Estimated by a model fitted to DFT

Compound & Symmetry & Case & Method & Remark & Result \\
\hline
monoclinic hafnium(IV) oxide & - & Be-Co pair (Be$_{\mathrm{Hf}}$–Co$_{\mathrm{i}}$) & ML-HSE06 hybrid DFT & shallow levels aren't counted & E(-1/-2) - E$_{VBM}$ 4.67 eV \\
monoclinic ZrO2 & P21/c & Al on Zr's site next to S on O's site & surrogate HSE06 hybrid DFT & shallow levels aren't counted & E(+3/+1) - E$_{VBM}$ 2.03 eV \\
SiC (carborundum) & P6$_3$mc & vacancy-assisted diffusion of substitutional S on C sites, 4H, q = -1 & ML-HSE06 hybrid DFT & - & migration barrier 3.62 eV \\
alpha-quartz silicon(IV) oxide & P3$_2$21 & Be-Be pair (Be$_{\mathrm{Si}}$–Be$_{\mathrm{Si}}$) & ML-predicted HSE06 hybrid DFT & - & complex binding energy for n-type limit, E$_F$ = E$_c$ (positive means attraction) -2.77 eV \\
Al$_2$O$_3$ (aluminum(III) oxide) & C2/m & interstitial Co (Co$_{\mathrm{i}}$) diffusion, θ-phase, q = +2 & ML-r2SCAN meta-GGA & - & migration barrier 0.47 eV \\